# A fitted model's guesses

Compound; Space group; System; Functional; Remark; Result
Mg2MoO5; P-1; (011) surface; an ML model of the study of adsorption in HSE06 (starting from r2SCAN's structures); -; HSE06 adsorption energy of NH₃ -1.15 eV
CrMnGe(210) surface; Pnma, No. 62; -; ML-DFT-r2SCAN; -; work function φ 4.50 eV
Hf₂Ta₆CO₆; P2, No. 3; -; ML-r2SCAN+rVV10; -; average linear thermal expansion coefficient at 300 K 5.3 ×10⁻⁶ K⁻¹
a-Ti₀.₅Ge₀.₅O₂; -; -; ML-DFT-r2SCAN; a learned potential made the glass; low-frequency dielectric constant 12.9
RuAl(110) on YPO4(100) (zircon structure); -; -; ML-r2SCAN+rVV10 with HSE06 band edges; -; n-type Schottky barrier height 3.57 eV
Bi₂SnO₄Te(113) surface; P4/mmm, No. 123; -; ML-r2SCAN+rVV10; -; surface energy per unit area 0.72 J/m²
Ti₃Ga in contact with N-terminated diamond(110); -; -; ML-r2SCAN with HSE06 band edges; this method failed a lab check; n-type Schottky barrier height 2.75 eV
NbN; P-6m2; (0001) surface; an ML model of the study of adsorption in HSE06 (starting from r2SCAN's structures); -; DFT-HSE06 adsorption energy of atomic hydrogen -1.13 eV
RuAl(110)–ML InSe interface; -; -; ML-r2SCAN+rVV10; -; rigid work of separation 2.50 J/m²
La₃Pd₂Ga₂(130) surface; Pbcm, No. 57; -; ML-DFT-r2SCAN; -; work function φ 3.05 eV
crystalline Ta₃LaN₄ deposited on amorphous ZrO₂, interfacial oxygen 4.5 nm⁻²; -; -; ML-DFT-r2SCAN; a learned potential made the glass; unrelaxed work of adhesion 4.35 J/m²
interface between amorphous Nb₀.₆Ta₀.₄O₂.₅ and GaN; -; -; ML-r2SCAN with hybrid band edges; "a learned potential made the glass; this method failed a lab check"; electron barrier height 0.85 eV
LaI₂Cl; I4/m, No. 87; -; ML-DFT-r2SCAN; -; effective mass (holes) 1.47 m_0
AgGa₅S₈; P4̄2m, No. 111; -; ML-DFT-r2SCAN; -; mean κ_lat at 300 K with no phonon–isotope scattering (r2SCAN phonon BTE) 3.9 W/(m K)
CsAlP₂Se₄S₃; C2, No. 5; -; ML-r2SCAN+rVV10; -; predicted band gap Eg 2.27 eV
Pmn21 Cu2HgSiSe4(110) on Pm-3n V3Ge(100); -; -; ML-r2SCAN+rVV10; this method failed a lab check; ideal work of separation (W_sep) 2.31 J/m²
Ac₆Pa₃TiTl₃S₂₀; Fdd2, No. 43; Pb_Tl defect; an ML model of the study of a defect (r2SCAN, against HSE06's band edges); further charges may be stable; defect formation energy E_f (EF at midgap, most favorable chemical potentials) -0.01 eV
CdIn₂SnP₄; I4̄, No. 82; In_P–P_In double antisite, charge: 0; ML-DFT-r2SCAN; -; defect formation energy E_form of a closely spaced antisite pair 2.53 eV
Na₂BaBr₄; Cmcm, No. 63; migration of the Na vacancy, ion charge: 1, path: the easiest; ML-r2SCAN+rVV10 on a learned potential's paths; -; barrier height for migration 0.37 eV
SnS₂ (tin disulfide); I4₁/acd, No. 142; Sᵢ defect, under the most favorable growth conditions for the defect; ML-r2SCAN+rVV10 with HSE06 band edges; further charges may be stable; ΔHf (EF = E_VBM + Eg/2) 1.00 eV
film of RuAl(110) on MgAl₂O₄(001) (spinel structure); -; -; ML-r2SCAN+rVV10 with HSE06 band edges; -; n-type Schottky barrier height 3.25 eV
YScB; P6̄2m, No. 189; -; ML-DFT-r2SCAN; -; predicted band gap Eg 0.00 eV
CaLa₂As₄; I4/mmm, No. 139; migration of the As vacancy, path: the easiest; ML-r2SCAN on a learned potential's paths; -; barrier height for migration 0.57 eV
Tb4Ag4TeS6O; P1; -; ML-DFT-r2SCAN; -; εs 19.2
Mg(0001) on Zr-ended SrZrO3(010) (orthorhombic perovskite structure); -; -; ML-r2SCAN+rVV10 with HSE06 band edges; -; n-type Schottky barrier height 0.94 eV
IrO(SeO4); P212121; -; ML-DFT-HSE06; -; predicted band gap Eg 0.85 eV
NaBa₃VO₆; P1̄, No. 2; -; ML-DFT-PBEsol; without LO-TO splitting; highest-frequency Γ mode without LO–TO splitting 688 1/cm
BiGaO₃/AgTa₀.₅Nb₀.₅O₃ heterostructure (substrate: SrTiO₃(001)); -; -; an ML model of a dielectric-dependent hybrid+SOC; this method failed a lab check; Ec(AgTa₀.₅Nb₀.₅O₃) - Ec(BiGaO₃) -0.61 eV
Rh₇Au₅Be₁₀; R3̄m, No. 166; -; ML-DFT-r2SCAN; -; incompressibility 194 GPa
In₃AsTe₂(010) surface; Immm, No. 71; -; ML-RPBE; -; OH adsorption energy using the revised PBE functional of Hammer, Hansen and Nørskov 0.58 eV
amorphous Hf71Mg29 oxide; -; -; ML-r2SCAN+rVV10; a learned potential made the glass; formation energy relative to the pure elements -3.57 eV/atom
LaSe2; P-1; -; ML-r2SCAN+rVV10; -; effective mass (holes) 0.68 m_0